Estimates for ideal, clean interfaces

Q: What does surrogate r²SCAN+rVV10 give for orthorhombic ThS2 (001) covered by orthorhombic IrGe (101) (remark: this method failed a lab check: work of separation)?
A: The work of separation is 1.5 J/m².